Crystal  Space group  Case  Functional  Energy to exchange two nearby atoms [eV]
Ni8Rh2Zn  C2/m  Zn and Rh on each other's sites, charge: 0  ML-r2SCAN  -0.09
tetragonal Hf2TiRh5Si2  P4/mbm, No. 127  Hf–Ti antisite pair, charge: 0  ML-r2SCAN  0.13
orthorhombic Sr2MgGe3  Fmmm, No. 69  Mg–Ge antisite pair, charge: 0  ML-r2SCAN  1.05
monoclinic C2H6ClCdN7  P2_1/c, No. 14  Cl–N antisite pair, charge: 0  ML-r2SCAN+rVV10  2.79
GaAlSb2  I-42d  Al and Ga on each other's sites, charge: 0  ML-r2SCAN+rVV10  0.05
orthorhombic BaPdIn4  Cmcm, No. 63  In–Pd antisite pair, charge: 0  ML-r2SCAN  0.92
NP-LaPdSn  -  Pd–Sn antisite pair, charge: 0  ML-r2SCAN  1.15
orthorhombic Ba3Fe2O7  Cmc2_1, No. 36  Ba–Fe antisite pair, charge: 0  ML-r2SCAN+U  4.56
tetragonal Ag4Zn3  I4/mmm, No. 139  Zn–Ag antisite pair, charge: 0  ML-r2SCAN  0.11
LiPmDyGe  P4mm  Pm and Dy on each other's sites, charge: 0  ML-r2SCAN  -0.05
cubic La3Ga3Cr2O12  Ia-3d, No. 230  La–Cr antisite pair, charge: 0  ML-r2SCAN+U  3.59
orthorhombic dimagnesium silicide  Pnma, No. 62  Mg–Si antisite pair, charge: 0  ML-r2SCAN  2.12
orthorhombic VMnAs  Pnma, No. 62  As–Mn antisite pair, charge: 0  ML-r2SCAN  2.89
cubic K7Ag36Te22  Fm-3m, No. 225  Ag–K antisite pair, charge: 0  ML-r2SCAN+rVV10  1.34
hexagonal nickel monogermanide  P6/mmm, No. 191  Ni–Ge antisite pair, charge: 0  ML-r2SCAN  2.37
rhombohedral GeBiTe5  R-3, No. 148  Te–Bi antisite pair, charge: 0  ML-r2SCAN+rVV10  0.45
tetragonal SrY2Cu3  P4/mmm, No. 123  Sr–Y antisite pair, charge: 0  ML-r2SCAN  0.42
monoclinic germanium(II) sulfide  P2_1/m, No. 11  Ge–S antisite pair, charge: 0  ML-r2SCAN  2.08
rhombohedral In2AsSe  R-3m, No. 166  As–In antisite pair, charge: 0  ML-r2SCAN  1.74
cubic Er4Fe7Ge6  Im-3m, No. 229  Ge–Fe antisite pair, charge: 0  ML-r2SCAN  1.38
monoclinic CrNbSe4S  P2_1/m, No. 11  Nb–Se antisite pair, charge: 0  ML-r2SCAN+rVV10  4.00
YBO3  Pnma  B and Y on each other's sites, charge: 0  ML-r2SCAN  5.67
monoclinic InSbTe  P2_1/c, No. 14  Sb–Te antisite pair, charge: 0  ML-r2SCAN  0.35
hexagonal TiMnB  P-62m, No. 189  Mn–Ti antisite pair, charge: 0  ML-r2SCAN  1.58